Values estimated by a neural network for known or invented materials

With ML-DFT (r2SCAN), we obtain for Ca6N3HI2 (space group P-3m1) a valence-band separation Ev1 − Ev2 of 0.000 eV.
Calculations on As2S5 (space group Fdd2) with ML-r²SCAN+rVV10 yield a valence-band separation Ev1 − Ev2 of 0.003 eV.
Calculations on BaAl2Se3S (space group P1) with ML-DFT (r2SCAN) yield a valence-band separation Ev1 − Ev2 of 0.101 eV.
Calculations on O29Sr6Ti4V6 (space group Amm2) with ML-DFT (r2SCAN) yield a valence-band separation Ev1 − Ev2 of 0.005 eV.
With ML-r²SCAN+rVV10, we obtain for Bi4SnTe7 (space group Cm) a valence-band separation Ev1 − Ev2 of 0.368 eV.
Calculations on SbTe2 (space group C2/m) with ML-r²SCAN+rVV10 yield a valence-band separation Ev1 − Ev2 of 0.294 eV.
Calculations on C18H11ClBr2O (space group P-1) with ML-r²SCAN+rVV10 yield a valence-band separation Ev1 − Ev2 of 0.054 eV.
With ML-r²SCAN+rVV10, we obtain for HgC4P2H4Cl2 (space group Imma) a valence-band separation Ev1 − Ev2 of 0.068 eV.
Calculations on Ca2TeAs2O10 (space group P1) with ML-DFT (r2SCAN) yield a valence-band separation Ev1 − Ev2 of 0.478 eV.
Calculations on BaO8PtV2 (space group C2/m) with ML-DFT (r2SCAN) yield a valence-band separation Ev1 − Ev2 of 0.377 eV.
With ML-r²SCAN+rVV10, we obtain for C22H32N12S10Ba (space group P-1) a valence-band separation Ev1 − Ev2 of 0.014 eV.
With ML-DFT (r2SCAN), we obtain for Mo3O12Rb2Te (space group P63) a valence-band separation Ev1 − Ev2 of 0.000 eV.
Calculations on Na2Hf4Ti2Se13 (space group C2/m) with ML-DFT (r2SCAN) yield a valence-band separation Ev1 − Ev2 of 0.002 eV.
With ML-r²SCAN+rVV10, we obtain for AsNRa3 (space group Pnma) a valence-band separation Ev1 − Ev2 of 0.004 eV.
With ML-r²SCAN+rVV10, we obtain for LaLuS3 (space group Ama2) a valence-band separation Ev1 − Ev2 of 0.260 eV.
With ML-DFT (r2SCAN), we obtain for BiMgVO5 (space group P21/c) a valence-band separation Ev1 − Ev2 of 0.001 eV.
Calculations on CaOSZn (space group Cmc21) with ML-DFT (r2SCAN) yield a valence-band separation Ev1 − Ev2 of 0.084 eV.
With ML-r²SCAN+rVV10, we obtain for AgCl6KSn2 (space group R3) a valence-band separation Ev1 − Ev2 of 0.187 eV.
Calculations on Ga5O24Y11 (space group P1) with ML-DFT (r2SCAN) yield a valence-band separation Ev1 − Ev2 of 0.005 eV.
Calculations on AgH2Ta3O9 (space group P-1) with ML-DFT (r2SCAN) yield a valence-band separation Ev1 − Ev2 of 0.085 eV.
With ML-r²SCAN+rVV10, we obtain for C4H18Sr2F4O8 (space group P21/c) a valence-band separation Ev1 − Ev2 of 0.000 eV.
With ML-DFT (r2SCAN), we obtain for CaZn2WN4 (space group Pmn21) a valence-band separation Ev1 − Ev2 of 0.036 eV.
With ML-r²SCAN+rVV10, we obtain for KPS4Sn (space group P21/c) a valence-band separation Ev1 − Ev2 of 0.010 eV.
Calculations on Al2BrClSe2 (space group C222) with ML-r²SCAN+rVV10 yield a valence-band separation Ev1 − Ev2 of 0.148 eV.
Calculations on LiAsF6·H2O (space group Imma) with ML-DFT (r2SCAN) yield a valence-band separation Ev1 − Ev2 of 0.003 eV.
Calculations on PdRbS4Sb (space group P-1) with ML-r²SCAN+rVV10 yield a valence-band separation Ev1 − Ev2 of 0.080 eV.
With ML-DFT (r2SCAN), we obtain for Cd2F9GeTl3 (space group P4mm) a valence-band separation Ev1 − Ev2 of 1.528 eV.
With ML-r²SCAN+rVV10, we obtain for AuLaTe2 (space group Pm) a valence-band separation Ev1 − Ev2 of 0.338 eV.
With ML-r²SCAN+rVV10, we obtain for WO2Cl2 (space group Cc) a valence-band separation Ev1 − Ev2 of 0.026 eV.
Calculations on GeK2O12W3 (space group R-3m) with ML-DFT (r2SCAN) yield a valence-band separation Ev1 − Ev2 of 0.005 eV.
Calculations on Cs2F2O5V2 (space group C2/c) with ML-DFT (r2SCAN) yield a valence-band separation Ev1 − Ev2 of 0.010 eV.
With ML-r²SCAN+rVV10, we obtain for Sn9Ge2Pb15S35 (space group P-1) a valence-band separation Ev1 − Ev2 of 0.034 eV.